A Nb dopant on a Mn site (Nb$_{Mn}$) in Mn$_{4}$SnTe$_{2}$ [I4/mmm] was studied in ML-r²SCAN+rVV10 with HSE06 band edges (remark: further charges may be stable), where its E(0/-) - E$_{VBM}$ equals 1.19 eV.
Within ML-HSE06, C on O's site in Gd2Te2O7 [Fd-3m] (remark: further charges may be stable) is found to have an E(0/-) - E$_{VBM}$ of 1.24 eV.
A C dopant on a P site (C$_{P}$) in ZnSiAsP [I2$_{1}$2$_{1}$2$_{1}$] was studied in ML-r²SCAN with HSE06 band edges (remark: further charges may be stable), where its E(0/-) - E$_{VBM}$ equals 0.03 eV.
A Li dopant on a Ba site (Li$_{Ba}$) in BaLa$_{3}$GeSbTe$_{5}$ [P2$_{1}$/c] was studied in ML-r²SCAN+rVV10 with HSE06 band edges (remark: further charges may be stable), where its E(0/-) - E$_{VBM}$ equals 0.05 eV.
Within ML-DD-RSH-CAM, a vacant O site (Va$_{O}$) in C$_{10}$H$_{10}$ClN$_{3}$O$_{2}$S [P$\bar{1}$] (remark: further charges may be stable) is found to have an E(0/-) - E$_{VBM}$ of 4.31 eV.
S on As's site in ZnAs2Se2S2 [C222] was studied in ML-DD-RSH-CAM (remark: further charges may be stable), where its E(0/-) - E$_{VBM}$ equals 0.85 eV.
A Ti dopant on a Mg site (Ti$_{Mg}$) in MgS [Fm$\bar{3}$m] was studied in ML-DD-RSH-CAM (remark: further charges may be stable), where its E(0/-) - E$_{VBM}$ equals 4.08 eV.
Within ML-DD-RSH-CAM, an Y-on-Bi antisite defect (Y$_{Bi}$) in Y$_{3}$BiF$_{7}$ [P$\bar{1}$] (remark: further charges may be stable) is found to have an E(0/-) - E$_{VBM}$ of 1.74 eV.
Within ML-HSE06, a Pb dopant on a Bi site (Pb$_{Bi}$) in Bi$_{2}$(HPO$_{3}$)$_{3}$·H$_{2}$O [P2$_{1}$/c] (remark: further charges may be stable) is found to have an E(0/-) - E$_{VBM}$ of 1.13 eV.
An O-on-C antisite defect (O$_{C}$) in Al$_{2}$Ga$_{2}$CO$_{4}$ [P$\bar{4}$] was studied in ML-DD-RSH-CAM (remark: further charges may be stable), where its E(0/-) - E$_{VBM}$ equals 5.19 eV.
S on O's site in SrGaTaO5 [C2/c] was studied in ML-HSE06 (remark: further charges may be stable), where its E(0/-) - E$_{VBM}$ equals 4.84 eV.
Sn on In's site in Zn3In2Se6 [R3] was studied in ML-DD-RSH-CAM (remark: further charges may be stable), where its E(0/-) - E$_{VBM}$ equals 2.17 eV.